Machine-learning estimates, not calculations

When BaNb₄O₆(001) deposited on Pt₂Si(101) is calculated with ML-predicted r2SCAN+rVV10, the work of separation is 1.43 J/m².
When SrS(100) deposited on Ag₂SO₄(001) is calculated with ML-predicted r2SCAN+rVV10, the work of separation is 0.77 J/m².
When P63/mmc Ru(10-11) on Pm-3n V3Ge(110) is calculated with ML-predicted r2SCAN+rVV10, the work of separation is 5.77 J/m².
We ran ML-predicted r2SCAN+rVV10 on NiB(111) deposited on Pt(110) and found that its work of separation is 3.98 J/m².
When β-Co(110) deposited on SrZrN₂(101̄4) is calculated with ML-predicted r2SCAN+rVV10 (remark: this method failed a lab check: work of separation), the work of separation is 2.44 J/m².
When Pd₇Se₄(100) deposited on ZnGa₂S₄(100) is calculated with ML-predicted r2SCAN+rVV10 (remark: this method failed a lab check: work of separation), the work of separation is 1.23 J/m².
We ran ML-predicted r2SCAN+rVV10 on Fm-3m Fe3Al(110) on I-43d Y2C3(110) and found that its work of separation is 2.39 J/m².
We ran ML-predicted r2SCAN+rVV10 on MoSi₂(101) deposited on hexagonal Co(0001) and found that its work of separation is 4.23 J/m².